monoclinic Pd8Zn2Ta (C2/m, monoclinic) by ML-r2SCAN => resistivity times mean free path 16.9 ×10⁻¹⁶ Ω m²
Zr3MnTe2 (P4/mmm) by ML-r2SCAN => universal anisotropy index 1.00
triclinic GaSnO2Cl (P1, triclinic) by ML-r²SCAN with spin–orbit coupling => conduction spin splitting 6.8 meV
orthorhombic Sr3Ag2Al9 (Immm, orthorhombic) by ML-r2SCAN => interband ε2 (3 eV) 14.9